Estimates for ideal, clean interfaces

According to surrogate r2SCAN+rVV10, Pnnm PtGe2(010) on I4/mcm Co2B(110) has an ideal work of separation (W_sep) of 3.48 J m⁻². According to surrogate r2SCAN+rVV10, a Cu(100)/Ag(111) junction has an ideal work of separation (W_sep) of 2.81 J m⁻². At the surrogate r2SCAN+rVV10 level, a Pd(100)/Si₂CN₄(100) junction (remark: this method failed a lab check: work of separation) shows an ideal work of separation (W_sep) of 1.65 J m⁻². At the surrogate r2SCAN+rVV10 level, a TiB₂(101̄2)/Ni₃P(110) junction shows an ideal work of separation (W_sep) of 3.55 J m⁻².